Properties predicted by machine learning for possibly hypothetical materials.

We ran ML-DD-r2SCANH with spin-orbit coupling on C4H14Cl2N2O (No. 15) and found that its offset of the lowest direct gap above the band gap computed with DD-r²SCANH is 0.030 eV.
When MgPPt6 (No. 148) is calculated with ML-r²SCAN, the −ε′/ε″ (633 nm) is 0.09.